Machine-learning estimates, not calculations

monoclinic Ga2O3, C occupying one O site and substitutional Ge on the Ga site side by side | ML-HSE06 | binding energy for all-neutral constituents: 1.39 eV
α-CaF2, As on Ca's site next to interstitial H | ML-estimated HSE06 | association energy for As_Ca(-3) + H_i(-1) → As_Ca–H_i(-4): 0.22 eV